Surrogate-model predictions

P42/mnm RuO2(100) on P-4m2 Si3Ge(112) [diamond structure (110)]
functional: ML-predicted r2SCAN+rVV10
remark: this method failed a lab check: work of separation
interface separation energy: 3.1 J/m^2

YRh2 (110) on a HfN (100) substrate
functional: ML-predicted r2SCAN+rVV10
interface separation energy: 3.2 J/m^2

Ni2Si (001) on a PbS (110) substrate
functional: ML-predicted r2SCAN+rVV10
remark: this method failed a lab check: work of separation
interface separation energy: 1.6 J/m^2

CuAu (101) coating on TiO2 (110) (brookite type)
functional: ML-predicted r2SCAN+rVV10
remark: this method failed a lab check: a work of adhesion's change between two substrates
work of interfacial separation per unit area: 0.7 J/m^2